Surrogate-model predictions

garnet YAG, interstitial tin (Sn_{i}) diffusion, neutral charge state; ML-estimated r²SCAN; migration barrier: 0.61 eV
fluorite-type nickel disilicide, interstitial hydrogen (H_{i}) diffusion; ML-r²SCAN; migration barrier: 0.45 eV
zinc-blende boron arsenide, vacancy-assisted diffusion of substitutional beryllium on boron sites, 2+ charge state; estimated HSE; migration barrier: 3.14 eV
Cu2O (space group Pn-3m), Ta migration by the interstitial mechanism, cuprite, charge +2; ML-predicted HSE; migration barrier: 0.76 eV
4H-silicon carbide, vacancy-assisted diffusion of substitutional nitrogen on carbon sites, 2- charge state; surrogate HSE; migration barrier: 3.82 eV
zinc-blende gallium antimonide, vacancy-assisted diffusion of substitutional silicon on gallium sites, 2- charge state; surrogate HSE; migration barrier: 1.96 eV
Ga2O3 (space group C2/m), vanadium migration by the interstitial mechanism, β-phase, charge +2; estimated HSE; migration barrier: 1.02 eV
LiTaO3 (space group R3c), Se migration by the vacancy mechanism, rhombohedral, on O's site, paired with a vacancy of O, charge +2; surrogate r²SCAN; migration barrier: 2.5 eV
zinc-blende cadmium telluride, interstitial antimony (Sb_{i}) diffusion, 3+ charge state; surrogate HSE; migration barrier: 1.08 eV
InP (space group F-43m), W migration by the vacancy mechanism, zinc-blende, on In's site, paired with a vacancy of In, charge -2; surrogate r²SCAN; migration barrier: 2.16 eV
zinc-blende gallium arsenide, interstitial tantalum (Ta_{i}) diffusion, 2+ charge state; ML-estimated r²SCAN; migration barrier: 1.9 eV
ordered zinc-blende SiGe, interstitial cobalt (Co_{i}) diffusion, 1+ charge state; ML-predicted HSE; migration barrier: 0.62 eV
bixbyite yttrium oxide, interstitial phosphorus (P_{i}) diffusion, 3+ charge state; surrogate r²SCAN; migration barrier: 1.91 eV
Si3N4 (space group P63/m), C migration by the interstitial mechanism, β-phase, charge 0; ML-predicted r²SCAN; migration barrier: 1.1 eV
AlAs (space group F-43m), Cd migration by the vacancy mechanism, zinc-blende, on Al's site, paired with a vacancy of Al, charge -4; estimated r²SCAN; migration barrier: 1.9 eV
rutile tin dioxide, interstitial tungsten (W_{i}) diffusion, 1+ charge state; surrogate r²SCAN; migration barrier: 1.23 eV
zircon-type hafnium silicate, vacancy-assisted diffusion of substitutional phosphorus on oxygen sites, 1+ charge state; ML-predicted HSE; migration barrier: 2.46 eV
corundum alumina, interstitial yttrium (Y_{i}) diffusion, 1+ charge state; estimated r²SCAN; migration barrier: 2.51 eV
zinc-blende gallium phosphide, interstitial calcium (Ca_{i}) diffusion, 2+ charge state; surrogate r²SCAN; migration barrier: 1.46 eV
zinc-blende ZnS, interstitial gallium (Ga_{i}) diffusion, 1+ charge state; ML-predicted HSE; migration barrier: 0.96 eV
fcc gold, vacancy-assisted diffusion of substitutional sulfur on gold sites; ML-predicted r²SCAN; migration barrier: 0.26 eV
wurtzite zinc oxide, vacancy-assisted diffusion of substitutional potassium on zinc sites, 3- charge state; ML-estimated HSE; migration barrier: 1.46 eV
polar orthorhombic hafnium oxide, interstitial silver (Ag_{i}) diffusion, 2+ charge state; ML-HSE; migration barrier: 1.74 eV
diamond-cubic germanium, interstitial iron (Fe_{i}) diffusion, 2+ charge state; estimated HSE; migration barrier: 0.49 eV